# Surrogate-model predictions for possibly hypothetical materials

We ran ML-r²SCAN on orthorhombic NaBO₂ [#33] (at 300 kelvin) and found that its phonon frequency below which 90% of the heat is carried is 343 cm-1. We ran ML-r2SCAN+rVV10 on Fm-3m Rh(100) on Cmme Pb2OClF(001) and found that its shortest film–substrate distance is 2.2 Å. When trigonal AlGaTeS [#156] is calculated with ML-r2SCAN+SOC, the spin-splitting coefficient αVB is 0.156 eV Å. When BaAg2SiS4 [I222] is calculated with ML-r2SCAN shifted to the HSE06 gap, the birefringence at 589 nm is 0.13.